A fitted model's guesses for materials that may not exist (not first-principles results).

Within ML-r²SCAN, the (111) surface of Ga12TiO20 (I23) is found to have an ionization potential (IP) of 7.13 eV.

amorphous Ge26Ga23Sb29Te22 was studied in ML-r2SCAN+rVV10 (remark: a learned potential made the glass), where its density equals 5.62 g/cc.

ScGa(SbO3)2 (#148) was studied in ML-HSE06, where its predicted band gap Eg equals 3.89 eV.

zinc-blende AlSb (110) on a hexagonal BN (0001) substrate was studied in ML-r2SCAN+rVV10 with HSE06 band edges, where its band offset VBM(AlSb) − VBM(BN) equals 1.84 eV.

Within ML-HSE06, KBaNbReO6 (#216) is found to have a predicted band gap Eg of 0.98 eV.

I-42m Cu2CdGeSe4(001) on I-4 Cu2ZnSnS4(001) was studied in ML-r2SCAN+rVV10 with HSE06 band edges, where its band offset VBM(Cu2CdGeSe4) − VBM(Cu2ZnSnS4) equals -0.16 eV.

Within ML-r2SCAN+rVV10, the (01-15) surface of CsICl2 (R-3m) is found to have an ionization potential (IP) of 6.13 eV.

Within ML-r2SCAN+rVV10 with HSE06 band edges, Pnma Co2Si(101) on Fm-3m CoO(100) (remark: this method failed a lab check) is found to have a barrier height ΦBn of 2.17 eV.